Machine-learning estimates, not calculations

Task: estimate the ML-predicted r²SCAN+rVV10 result for Ti$_{2}$GaC (0001) on an IrO$_{2}$ (101) substrate.
Answer: separation work 6.45 J/m2

Task: estimate the ML-predicted r²SCAN+rVV10 result for P21/m ZrSe3(001) on Fd-3m Si(110).
Answer: separation work 1.51 J/m2

Task: estimate the ML-predicted r²SCAN+rVV10 result for ZrGe (110) on a K$_{3}$OI (100) substrate (remark: this method failed a lab check: work of separation).
Answer: separation work 1.72 J/m2

Task: estimate the ML-predicted r²SCAN+rVV10 result for bcc W (110) on a CaMg$_{2}$As$_{2}$ (10$\bar{1}$1) substrate (remark: this method failed a lab check: work of separation).
Answer: separation work 1.65 J/m2

Q: What does ML-predicted r²SCAN+rVV10 give for TiSi$_{2}$ (010) [Cmcm] on a HfTe$_{2}$ (0001) substrate?
A: The separation work is 1.26 J/m2.

Q: What does ML-predicted r²SCAN+rVV10 give for Pd(111) on MgTiO3(10−14) (ilmenite structure) (remark: this method failed a lab check: a work of adhesion's change between two substrates)?
A: The ideal work of separation (W$_{sep}$) is 1.16 J/m2.

Q: What does ML-predicted r²SCAN+rVV10 give for I4/mmm TiGa3(112) on P-6m2 WC(10-10)?
A: The separation work is 3.09 J/m2.

Q: What does ML-predicted r²SCAN+rVV10 give for TaSe$_{3}$ (001) on a Ca (111) substrate?
A: The separation work is 2.16 J/m2.